Machine-learning estimates, not calculations

- monoclinic ordered Hf0.5Zr0.5O2 (Pc, #7), hafnium vacancy defect adjacent to a scandium substitutional on hafnium, chemically ordered alloy: estimated hybrid DFT (HSE06) (remark: shallow levels aren't counted) transition level ε(-3/-2) measured from the VBM 1.94 eV
- trigonal lanthanum(III) oxide (P-3m1, #164), Ta_i diffusion, hexagonal, charge state +3: surrogate hybrid DFT (HSE06) migration barrier 1.9 eV
- monoclinic HfO2 (P21/c), In on Hf's site next to Y on Hf's site: estimated hybrid DFT (HSE06) E_bind (isolated defects minus complex) for Fermi level in the middle of the gap -0.15 eV
- wurtzite gallium(III) nitride, interstitial fluorine atom adjacent to a carbon substitutional on nitrogen: ML-predicted hybrid DFT (HSE06) E_bind (isolated defects minus complex) for C_N′ + F_i′ → (C_N–F_i)′′ -0.46 eV